Estimates for ideal, clean interfaces

[ML-estimated r2SCAN+rVV10] orthorhombic ZrSi(111)/hexagonal MnTe(101̄2) interface (remark: this method failed a lab check: work of separation): work of separation W_sep = 1.3 J/m²
[ML-estimated r2SCAN+rVV10] tetragonal ZrAl₃(101)/trigonal SrMg₂As₂(0001) interface (remark: this method failed a lab check: work of separation): work of separation W_sep = 1.2 J/m²
[ML-estimated r2SCAN+rVV10] orthorhombic Ba₃P₄(110)/cubic ZnGa₂O₄(100) interface: work of separation W_sep = 1.7 J/m²
[ML-estimated r2SCAN+rVV10] kesterite Cu₂ZnSnS₄(100)/cubic Ar(110) interface: work of separation W_sep = 0.2 J/m²
[ML-estimated r2SCAN+rVV10] hexagonal Ru(101̄0)/orthorhombic CoB(001) interface: work of separation W_sep = 5 J/m²
[ML-estimated r2SCAN+rVV10] Pm-3m RuAl(100) on C2/c Li3TaO4(001) (remark: this method failed a lab check: work of separation): work of separation W_sep = 2.7 J/m²
[ML-estimated r2SCAN+rVV10] NiAs-type RhTe(101̄1)/CrB-type NiB(111) interface: work of separation W_sep = 2.5 J/m²
[ML-estimated r2SCAN+rVV10] bcc Li(111)/tetragonal HfO₂(001) interface (remark: this method failed a lab check: work of separation): work of separation W_sep = 1.3 J/m²
[ML-estimated r2SCAN+rVV10] antiperovskite K₃OI(100)/orthorhombic TcP₃(100) interface: work of separation W_sep = 0.8 J/m²
[ML-estimated r2SCAN+rVV10] trigonal Ag₂F(101̄0)/rhombohedral Sb₂TeSe₂(0001) interface (remark: this method failed a lab check: work of separation): work of separation W_sep = 0.6 J/m²
[ML-estimated r2SCAN+rVV10] Ba(110) on top of olivine-type BeAl₂O₄(101) (remark: this method failed a lab check: a work of adhesion's change between two substrates): work of separation W_sep = 1.2 J/m²
[ML-estimated r2SCAN+rVV10] cubic HfRu(110)/orthorhombic Zn₂SnO₄(001) [spinel (100)] interface (remark: this method failed a lab check: work of separation): work of separation W_sep = 2.7 J/m²
[ML-estimated r2SCAN+rVV10] K(110) on top of rock salt-type LiF(001) (remark: this method failed a lab check: a work of adhesion's change between two substrates): work of separation W_sep = 0.2 J/m²
[ML-estimated r2SCAN+rVV10] tetragonal InBi(001)/hexagonal BN(0001) interface (remark: this method failed a lab check: work of separation): work of separation W_sep = 0.3 J/m²
[ML-estimated r2SCAN+rVV10] cubic TaN(100)/orthorhombic VB(111) interface: work of separation W_sep = 3.2 J/m²
[ML-estimated r2SCAN+rVV10] bcc Nb(110)/tetragonal SnO(001) interface (remark: this method failed a lab check: work of separation): work of separation W_sep = 1.5 J/m²